# Neural-network predictions

Formula, Theory, Remark, Work of separation W_sep [J/m2]
Bi(0001) deposited on Ti-terminated Mn5Si3-type Ti5Si3(10−11), ML-r2SCAN+rVV10, this method failed a lab check, 1.79
Pt3Sn(111) deposited on Ti-terminated 211 MAX-type Ti2SnC(0001), ML-r2SCAN+rVV10, this method failed a lab check, 5.06
Cu3Au(111) deposited on MnP-type NiGe(111), ML-r2SCAN+rVV10, this method failed a lab check, 2.51
Zn(0001) on Sr-ended SrSnO3(010) (orthorhombic perovskite structure), ML-r2SCAN+rVV10, this method failed a lab check, 0.75
CoAl(110) deposited on Ti-terminated tetragonal perovskite-type PbTiO3(100), ML-r2SCAN+rVV10, this method failed a lab check, 1.51
Ag(001) deposited on FeB-type ZrSi(210), ML-r2SCAN+rVV10, this method failed a lab check, 2.10
Ti(0001) on Pb-ended PbTiO3(100) (tetragonal perovskite structure), ML-r2SCAN+rVV10, this method failed a lab check, 1.98
Al3Sc(111) deposited on orthorhombic perovskite-type YAlO3(001), ML-r2SCAN+rVV10, this method failed a lab check, 1.43